Machine-learning estimates, not calculations

Task: estimate the ML-HSE06 result for the Ru_Si-F_i complex in diamond cubic Si (space group Fd-3m).
Answer: binding energy for all-neutral constituents 1.57 eV

Task: estimate the ML-HSE06 result for one F atom in place of a host N atom adjacent to C occupying one Ga site in wurtzite GaN (space group P63mc).
Answer: binding energy (positive if they attract) (Fermi level at the valence band's top) 0.52 eV

Task: estimate the ML-predicted HSE06 result for the nearest-neighbour configuration of Li at a site normally held by Ga and Al on the Zn sublattice in InGaZnO4 (space group P2/m) (an ordered alloy).
Answer: binding energy in the neutral charge state 2.77 eV

Task: estimate the ML-HSE06 result for Li on Hf's site next to interstitial Be in monoclinic HfO2.
Answer: binding energy (positive if they attract) (between neutral defects) 7.96 eV

Task: estimate the surrogate HSE06 result for interstitial O beside B substituting for C in C (space group Fd-3m).
Answer: equilibrium binding energy at the valence band's top 1.43 eV

Q: What does ML-predicted HSE06 give for O on Si's site next to Sn on C's site in 4H-SiC (space group P63mc)?
A: The binding energy of the +2 complex is 2.45 eV.

Task: estimate the ML-estimated HSE06 result for In on B's site next to O on N's site in bulk hexagonal BN.
Answer: charge-conserving binding energy for In_B(-1) + O_N(0) → In_B–O_N(-1) 4.32 eV

Task: estimate the estimated HSE06 result for I on N's site next to Mg on Al's site in wurtzite AlN.
Answer: charge-conserving binding energy for I_N(0) + Mg_Al(-1) → I_N–Mg_Al(-1) 0.53 eV

Q: What does ML-estimated HSE06 give for Sc on the Be sublattice immediately neighbouring interstitial Cl in wurtzite BeO?
A: The binding energy of the pair in charge state -4 is 1.48 eV.

Task: estimate the surrogate HSE06 result for a complex of a vacancy on the Ge sublattice and Cl on the O sublattice at nearest-neighbour separation in quartz-type GeO2.
Answer: binding energy of the pair in charge state 0 4.48 eV

Q: What does ML-HSE06 give for a complex of Ba occupying one Ti site and Mg at a site normally held by Ti at nearest-neighbour separation in rutile TiO2?
A: The binding energy (positive if they attract) (Fermi level at the host's own trapped hole's level) is 0.86 eV.

Q: What does ML-estimated HSE06 give for one C atom in place of a host Al atom paired with Nb on the La sublattice at nearest-neighbour distance in rhombohedral LaAlO3 (space group R-3c)?
A: The defect-pair binding energy for C_Al(+1) + Nb_La(0) → C_Al–Nb_La(+1) is 0.79 eV.

Task: estimate the ML-predicted HSE06 result for Co at an interstitial site and Sc substituting for Sr side by side in tetragonal SrTiO3.
Answer: binding energy of the pair in charge state +3 0.28 eV

Q: What does estimated HSE06 give for a Mg_Zr substitution paired with a F_i interstitial in HfZrO4 (space group Pc) (an ordered alloy)?
A: The fixed-charge binding energy (q = -3) is 0.08 eV.

Q: What does surrogate HSE06 give for the nearest-neighbour pair of a single P atom replacing O and an extra Li atom between lattice sites in β-Ga2O3?
A: The binding energy of the +4 complex is -0.73 eV.

Task: estimate the ML-predicted HSE06 result for Li substituting for Cd next to Br substituting for Te in zinc-blende CdTe (space group F-43m).
Answer: binding energy for Br_Te(+1) + Li_Cd(-1) → Br_Te–Li_Cd(0) 0.61 eV